Values estimated by a neural network for materials that may not exist (not first-principles results):

| compound | space group | system | theory | remark | result |
|---|---|---|---|---|---|
| Mg3Ir2 | I4/mmm | - | ML-r2SCAN meta-GGA | - | bulk resistivity at room temperature 10.6 μΩ·cm |
| PdGeS | P4/nmm | - | ML-r2SCAN meta-GGA | - | bulk resistivity at room temperature 41.0 μΩ·cm |
| CuAgBa4O6 | Cmcm | - | ML-r2SCAN meta-GGA | - | heat of formation -2.13 eV per atom |
| Ca4KP3(11-20) slab | R-3m | - | ML-r2SCAN meta-GGA | - | E_surf 0.67 J/m2 |
| Zr5Ge3C(21-31) slab | P63/mcm | - | ML-r2SCAN meta-GGA | - | work function Φ 3.62 eV |
| Si4H4Li2O6 | Cc | - | ML-r²SCAN+rVV10 | - | electron effective mass m* 2.01 m_0 |
| a-Si0.94Y0.06O1.583N0.258 | - | - | an ML model of a learned potential | - | mass per unit volume 2.51 g/cm^3 |
| InTi4NS2 | P-3m1 | - | ML-r2SCAN meta-GGA | - | heat of formation -1.36 eV per atom |
| Cd2GeS4 | I-4 | - | ML-r²SCAN+rVV10 | - | isotope-pure κ_ph at T = 300 K, averaged over directions (BTE, r2SCAN) 4.7 W/m·K |
| Ca6Pd5In | P-31m | - | ML-r2SCAN meta-GGA | - | bulk elastic modulus 52 GPa |
| Cd2Mg2As2Se | Immm | - | ML-HSE06 hybrid DFT | - | predicted band gap 0.97 eV |
| a-(GeO2)0.798(K2O)0.093(ZnO)0.109 | - | - | ML-r²SCAN+rVV10 | a learned potential made the glass | Young's modulus of elasticity 45.3 GPa |
| C12H10O4PbS2 | C2/c | - | ML-HSE06 hybrid DFT | - | predicted band gap 3.03 eV |
| amorphous As51Se49 | - | - | ML-r²SCAN+rVV10 | a learned potential made the glass | density (d) 4.46 g/cm^3 |
| a-(SnO2)0.699(Ga2O3)0.205(GeO2)0.096 | - | - | ML-r²SCAN+rVV10 | a learned potential made the glass | density (d) 6.09 g/cm^3 |
| CsSeCN (caesium selenocyanate) | Pnma | - | ML-r²SCAN+rVV10 | - | predicted band gap 4.33 eV |
| amorphous Al82Nb18 oxide | - | - | ML-r²SCAN with HSE06's shift | a learned potential made the glass; this method failed a lab check | predicted Tauc-plot optical bandgap 4.45 eV |
| MnO2 (manganese(IV) oxide) | Pbcn | - | ML-HSE06 hybrid DFT | - | high-frequency dielectric constant 8.5 |
| amorphous Si12Ga7S81 | - | - | ML-r²SCAN+D3 | a learned potential made the glass | formation energy E_f -0.27 eV per atom |
| PbTiO3/PbTi0.5Ge0.5O3 on SrHfO3(001) | - | - | an ML model of a dielectric-dependent hybrid + spin-orbit coupling | this method failed a lab check | conduction band offset (PbTi0.5Ge0.5O3 relative to PbTiO3) 0.49 eV |
| Cr3TeSe2 | P63/mmc | (10-13) surface | ML-r2SCAN meta-GGA | - | E_surf 0.55 J/m2 |
| Hf2B2O7 | Pnma | Cl interstitial | an ML model of the study of a defect (r²SCAN, against HSE06's band edges) | further charges may be stable | ΔH_f of the defect at E_F = E_VBM + E_g/2 in its most favorable growth limit 5.49 eV |
| TaV2Mo6 | P-1 | - | ML-r2SCAN meta-GGA | - | plasma energy 6.42 eV |
| a-In3Si14Sb28Te24Se31 | - | - | an ML model of a learned potential | - | mass per unit volume 4.78 g/cm^3 |
| a-Ge27P29S44 | - | - | ML-r²SCAN+rVV10 | a learned potential made the glass | ΔE_f -0.12 eV per atom |
| Ta2ScC3 | C2/m | - | ML-r2SCAN meta-GGA | - | heat of formation -0.83 eV per atom |
| TiZrCa2Si2O10 | P-1 | N replacing O | ML-r²SCAN with HSE06 band edges | further charges may be stable | (1+/0) defect level above the top of the valence band 1.93 eV |
| CuTl2Br3F | Amm2 | - | ML-r²SCAN+rVV10 | - | valence-band hole effective mass 0.94 m_0 |
| Y3Ni2As2N3 | I4/mmm | - | ML-r2SCAN meta-GGA | - | plasma energy 3.15 eV |
| V2AlC on an AlGaAs2(110) substrate | - | - | ML-r2SCAN meta-GGA | - | interfacial energy σ 1.00 J/m2 |
| Cs6Ni5F16 | Cmce | (110) surface | ML-r2SCAN meta-GGA | - | E_surf 0.32 J/m2 |
| Ca2CoMoO6 | P21/c | - | ML-r²SCAN+U | - | valence-band hole effective mass 6.2 m_0 |